Output of a DFT surrogate (not simulated directly)

| formula | space group | theory | largest principal plasma frequency [eV] |
|---|---|---|---|
| Nb4ZnC2S | P-6m2 | ML-r2SCAN meta-GGA | 4.3 |